LiGe$_2$ in I4/mmm, #139, Ge/Li site exchange, charge: 0 | ML-r2SCAN meta-GGA | formation energy of a close antisite pair: 1.30 eV